InAuLa₂Te₅ (Cmc2₁, No. 36) by ML-HSE06 => estimated electronic band gap E_g with SOC included 0.51 eV